# Approximate values from a learned model (not first-principles results)

At the ML-r2SCAN level, an amorphous SiO2/HfO2 gate stack with 50% Ta–50% Th oxide dipole layer (remark: a learned potential made the glass; this method failed a lab check; the HfO2 is largely crystalline) shows a V_th shift of -0.252 V.